Compound & Symmetry & Functional & Static ε$_r$ \\
\hline
tetragonal BaSrPF & #129 & ML-DFT-r2SCAN & 16 \\
hexagonal calcium yttrium tin sulfide Ca$_4$Y$_2$Sn$_3$S$_{10}$ & #187 & ML-HSE06+D3 & 38 \\
monoclinic RuPS & #14 & ML-DFT-r2SCAN & 24 \\
tetragonal radium hafnium oxide Ra$_2$HfO$_4$ & #138 & ML-PBE0 & 26 \\